# Properties predicted by machine learning for possibly hypothetical materials (not calculations)

ML-r²SCAN+rVV10 run on monolayer MoSSe (S side down) on CoSi2(111) finished: work per unit area to rigidly separate the interface = 0.41 J/m²
ML-DFT (r2SCAN) run on NbPd5Zn (P63/mmc), (0001) surface finished: vacuum work function = 4.73 eV